Estimates from a network trained on simulations for real and hypothetical materials (not calculations).

[ML-r2SCAN+rVV10] Fm-3m YB12(100) on P-3m1 Zr5Te6(11-20): contact potential difference Φ(YB12) − Φ(Zr5Te6) = 1.1 eV